Estimated by a model fitted to DFT

wurtzite GaN [P63mc], La on Ga's site next to interstitial Cu by ML-hybrid DFT (HSE06) -> binding energy (positive if they attract) (La_Ga(0) + Cu_i(+2) → La_Ga–Cu_i(+2)) 0.31 eV
c-Si, pair made of a K substitutional and an Al substitutional by surrogate hybrid DFT (HSE06) (remark: shallow levels aren't counted) -> transition level above valence band (+2/+1) 0.14 eV
2H-MoS$_{2}$ [#194], pair made of a Ta atom occupying a Mo lattice site and a Ca atom occupying a Mo lattice site by surrogate hybrid DFT (HSE06) -> binding energy (positive if they attract) (Ca_Mo(-1) + Ta_Mo(-1) → Ca_Mo–Ta_Mo(-2)) -0.27 eV
ZnGaInO$_{4}$ [#10], pair made of a vanadium interstitial and a Fe atom occupying an In lattice site, alloy in an ordered configuration by surrogate hybrid DFT (HSE06) -> binding energy (positive if they attract) (between neutral defects) 1.5 eV
rhombohedral LaAlO3 [R-3c], Ca on Al's site next to Si on Al's site by ML-hybrid DFT (HSE06) -> binding energy (positive if they attract) (Fermi level at mid-gap) 0.3 eV
ZrO$_{2}$ [#14], diffusion of interstitial Cr, monoclinic, q = +2 by ML-estimated DFT (r2SCAN) -> migration barrier 2.62 eV
SiGe [#216], diffusion of interstitial Co, ordered zinc-blende, q = +1 by estimated hybrid DFT (HSE06) -> migration barrier 0.62 eV
wurtzite ZnO [P63mc], interstitial F next to interstitial N by ML-estimated hybrid DFT (HSE06) -> binding energy (positive if they attract) (F_i(-1) + N_i(-1) → F_i–N_i(-2)) 0.02 eV
4H-SiC, pair made of a Ge atom occupying a Si lattice site and a Ca atom occupying a C lattice site by estimated hybrid DFT (HSE06) -> binding energy (positive if they attract) (between neutral defects) 0.38 eV
cubic Y$_{2}$O$_{3}$, pair made of a Ta atom occupying an Y lattice site and a Sb atom occupying an Y lattice site by ML-predicted hybrid DFT (HSE06) (remark: shallow levels aren't counted) -> transition level above valence band (+4/+2) 2.64 eV
monoclinic HfO$_{2}$, pair made of a Cu interstitial and a C interstitial by ML-estimated hybrid DFT (HSE06) -> binding energy (positive if they attract) (Fermi level at the host's own trapped hole's level) -3.11 eV
WS$_{2}$ [#194], diffusion of interstitial Y, bulk 2H, q = +1 by estimated DFT (r2SCAN) -> migration barrier 1.47 eV
BN [#216], pair made of a S atom occupying a N lattice site and a Ca atom occupying a B lattice site by ML-predicted hybrid DFT (HSE06) (remark: shallow levels aren't counted) -> transition level above valence band (+2/+1) 0.17 eV
α-quartz SiO$_{2}$ [#154], pair made of a Hf atom occupying a Si lattice site and a B atom occupying a Si lattice site by ML-hybrid DFT (HSE06) -> binding energy (positive if they attract) (B_Si(0) + Hf_Si(0) → B_Si–Hf_Si(0)) 0.52 eV
cubic ZnS, pair made of a Na atom occupying a Zn lattice site and a Ga atom occupying a S lattice site by ML-hybrid DFT (HSE06) (remark: shallow levels aren't counted) -> transition level above valence band (0/-1) 1.6 eV
tetragonal TiSrO$_{3}$, pair made of a Ta atom occupying a Sr lattice site and a Ba atom occupying a Sr lattice site by estimated hybrid DFT (HSE06) (remark: shallow levels aren't counted) -> transition level above valence band (+3/+2) 2.84 eV
rutile GeO2 [P42/mnm], Ta on Ge's site next to interstitial Cu by ML-predicted hybrid DFT (HSE06) (remark: shallow levels aren't counted) -> transition level above valence band (+1/0) 3.59 eV
ZB GaAs, pair made of a Ti atom occupying a Ga lattice site and a Be atom occupying a Ga lattice site by estimated hybrid DFT (HSE06) -> binding energy (positive if they attract) (Be_Ga(-1) + Ti_Ga(0) → Be_Ga–Ti_Ga(-1)) 0.02 eV
bixbyite In$_{2}$O$_{3}$, pair made of a N interstitial and a Cr interstitial by ML-predicted hybrid DFT (HSE06) (remark: shallow levels aren't counted) -> transition level above valence band (+3/+2) 0.78 eV
periclase (MgO), pair made of a Na atom occupying a Mg lattice site and a C atom occupying an O lattice site by ML-estimated hybrid DFT (HSE06) (remark: shallow levels aren't counted) -> transition level below conduction band (-2/-3) 1.61 eV
wurtzite AlN, pair made of a Sn atom occupying an Al lattice site and a Ga atom occupying an Al lattice site by surrogate hybrid DFT (HSE06) -> binding energy (positive if they attract) (between neutral defects) 0.01 eV
ZrHfO$_{4}$ [#7], pair made of a K interstitial and a Sc atom occupying a Hf lattice site, alloy in an ordered configuration by surrogate hybrid DFT (HSE06) -> binding energy (positive if they attract) (Sc_Hf(0) + K_i(+1) → Sc_Hf–K_i(+1)) 0.28 eV
sinoite (Si$_{2}$N$_{2}$O), pair made of a F atom occupying an O lattice site and a Cl atom occupying a N lattice site by surrogate hybrid DFT (HSE06) -> binding energy (positive if they attract) (Cl_N(+2) + F_O(+1) → Cl_N–F_O(+3)) -0.99 eV
SnO [#129], diffusion of interstitial Ta, tetragonal, q = 0 by ML-estimated DFT (r2SCAN) -> migration barrier 1.13 eV
CdTe [F-43m], Pd migration by the interstitial mechanism, zinc-blende, charge +1 by surrogate hybrid DFT (HSE06) -> migration barrier 0.29 eV
cubic Sc$_{2}$O$_{3}$ [#206], pair made of a Zr atom occupying a Sc lattice site and a C atom occupying an O lattice site by ML-estimated hybrid DFT (HSE06) (remark: shallow levels aren't counted) -> transition level above valence band (+7/+5) 1.9 eV
ZnTe [#216], pair made of a Cu interstitial and a Cl atom occupying a Te lattice site by estimated hybrid DFT (HSE06) (remark: shallow levels aren't counted) -> transition level below conduction band (+2/0) 0.92 eV
beta-Si$_{3}$N$_{4}$, pair made of a Sc atom occupying a Si lattice site and a Hf atom occupying a Si lattice site by ML-estimated hybrid DFT (HSE06) (remark: shallow levels aren't counted) -> transition level above valence band (-2/-3) 5.38 eV
rutile TiO$_{2}$ [#136], pair made of a Fe interstitial and a F atom occupying an O lattice site by surrogate hybrid DFT (HSE06) (remark: shallow levels aren't counted) -> transition level above valence band (+1/0) 3.17 eV
ZrSiO$_{4}$ [#141], diffusion of interstitial Pt, zircon-type, q = +4 by ML-estimated hybrid DFT (HSE06) -> migration barrier 1.37 eV
theta-Al$_{2}$O$_{3}$ [#12], pair made of a Li interstitial and a Cr interstitial by ML-predicted hybrid DFT (HSE06) -> binding energy (positive if they attract) (Cr_i(0) + Li_i(-1) → Cr_i–Li_i(-1)) 1.03 eV
hexagonal La2O3 [P-3m1], Ge on La's site next to Te on O's site by surrogate hybrid DFT (HSE06) -> binding energy (positive if they attract) (Ge_La(-3) + Te_O(0) → Ge_La–Te_O(-3)) 1.4 eV